# Neural-network predictions for real and hypothetical materials

When the lanthanum magnesium germanide LaMg₂Ge (space group P4/mmm) is calculated with ML-r²SCAN, the elastic stiffness constant C11 is 93 GPa. We ran ML-r²SCAN+U on the barium nickel oxide BaNiO₃ (space group R3̄m) and found that its relative change in magnetic moment per unit volumetric strain, (dM/M)/(dV/V) is 1.05.